Estimates, from a fitted model

compound | ML-estimated energy of formation [eV/atom]
C5 N4 is 0.44
B2 Co1 O4 (I-42d) is -2.35
Cl1 Co1 is -0.71
Cs1 Ga1 O2 is -2.12
Ag9 As3 Ga4 Se18 is -0.31
Nd2IrSe3S2 is -1.52
S5 Si1 is -0.41
Cl6 In1 Na1 Ni1 is -1.37
Cu51 Sc14 (P6/m) is -0.20
Mg2 Sb1 (I4/mmm) is -0.37
Lu3 Nb3 O13 Sr1 is -3.40
F3 N1 is -0.56
Gd1 O2 is -3.28
Li1 S1 Tl1 is -0.84
Al2 F9 Na3 is -3.60
As4 Sn3 is -0.10